ML-r²SCAN gives Y3Nb on amorphous SiO2 (remark: a learned potential made the glass) a rigid work of separation of 3.5 J/m2.
ML-r²SCAN gives a (0001)-oriented PdAg4Au7 surface [#164] a γ_surf of 0.9 J/m2.
ML-r2SCAN+rVV10 gives a-Si0.866C0.134:H (33 at.% H, 2.313 g/cm3) (remark: a learned potential made the glass) a formation energy of 0.2 eV atom⁻¹.
ML-r²SCAN gives crystalline Ti3ZrN4 on amorphous ZrO2 (remark: a learned potential made the glass; this method failed a lab check) an EWF of 3.6 eV.
ML-r2SCAN+rVV10 with HSE06 band edges predicts that I-42m Ag2BaGeS4(110) on P42/mnm ZnF2(101) has a valence-band offset (Ag2BaGeS4 minus ZnF2) of 4.4 eV.
ML-LDA gives the (100) surface of Sc2RhIrAl2 [P42/nnm] a work function Φ of 4.0 eV.
ML-r²SCAN gives SrMo3Se4 [P-1] a hole eff. mass of 1.4 m_0.
ML-PBE0 predicts that Ra2Ta2O7 [#14] (remark: without LO-TO splitting) has a highest optical phonon frequency at Γ of 893 cm⁻¹.
ML-r²SCAN gives ReRh3Be16Al4 [P3m1] a r2SCAN plasma frequency of 2.4 eV.
ML-r2SCANh gives AgTa(PO4)2 [C2/m] a static dielectric constant κ of 10.
ML-r2SCAN with HSE06's shift predicts that amorphous bismuth silicon lanthanum oxide (Bi0.49Si0.45La0.06O1.725) (remark: a learned potential made the glass; this method failed a lab check) has an estimated Tauc-plot optical bandgap of 4.0 eV.
ML-RPBE gives a (210)-oriented Cr2FeC surface [#62] an oxygen adsorption energy calculated with the RPBE functional of -1.3 eV.